Rough figures, taken from calculations and perturbed at random

[approximate HSE06] GaN (gallium mononitride), carbon-vacancy pair (C_Ga–V_Ga): transition level ε(-/0) measured from the VBM = 1.47 eV
[approximate HSE06] AlN (aluminium nitride), calcium-hafnium pair (Ca_Al–Hf_Al): complex binding energy (Ca_Al[-] + Hf_Al[+] → (Ca_Al–Hf_Al)[0], > 0 is attractive) = 0.72 eV
[approximate HSE06] monoclinic InGaZnO4 (indium gallium zinc oxide) (No. 10), nitrogen-vacancy pair (N_O–V_Zn), ordered alloy (remark: N_O–v_Zn(+3) can rearrange into a lower defect; the host may rearrange around N_O–v_Zn(+3); N_O–v_Zn can rearrange into a lower defect; N_O(+4) may not be converged): complex binding energy (N_O[4+] + V_Zn[-] → (N_O–V_Zn)[3+], > 0 is attractive) = 4.78 eV
[approximate HSE06] bixbyite In2O3 (Ia-3), Ga on In's site next to Ge on In's site: complex binding energy (Ga_In[0] + Ge_In[+] → (Ga_In–Ge_In)[+], > 0 is attractive) = 0.07 eV
[approximate HSE06] monoclinic ZrO2 (P21/c), Nb on Zr's site next to a vacancy of O: complex binding energy (neutral pair from neutral constituents, > 0 is attractive) = 0.16 eV
[approximate r²SCAN] cubic BN (boron nitride) (No. 216), interstitial bromine (Br_i) diffusion, zinc-blende, q=+1: migration energy (Em) for three-dimensional transport = 5.82 eV
[approximate r²SCAN] YF3 (Pnma), Fe migration by the interstitial mechanism, orthorhombic, charge 0, unpaired electrons: 2 (remark: The lowest form's or the saddle's largest moves, in the smaller cell and then in HSE06, add up to over 0.8 Å, so HSE06's value is less sure): migration barrier Em in the [0 1 0] direction = 0.17 eV
[approximate r²SCAN] AlAs (F-43m), Au migration by the interstitial mechanism, zinc-blende, charge -1: migration energy (Em) for three-dimensional transport = 0.48 eV
[approximate r²SCAN] tetragonal SrTiO3 (strontium titanium trioxide) (No. 140), interstitial copper (Cu_i) diffusion, tetragonal, q=+1: migration energy (Em) for three-dimensional transport = 1.14 eV
[approximate HSE06] baddeleyite-type hafnium(IV) oxide, nitrogen-yttrium pair (N_O–Y_Hf): complex binding energy (neutral pair from neutral constituents, > 0 is attractive) = 1.87 eV
[approximate HSE06] zircon (ZrSiO4), nitrogen-on-oxygen substitution: transition level ε(-/0) measured from the VBM = 1.94 eV
[approximate HSE06] GaAs (gallium monoarsenide), boron-gallium pair (B_Ga–Ga_As) (remark: B_Ga–Ga_As can rearrange into a lower defect; at or just beyond a band edge in HSE06): transition level ε(+/2+) measured from the VBM = -0.54 eV